Machine-learning estimates, not calculations

| Crystal | System | Functional | E_B (neutral) [eV] |
|---|---|---|---|
| A-type La2O3 | nearest-neighbor pair of Sr in place of one La atom and Ga at an O site | ML-HSE06 | 3.02 |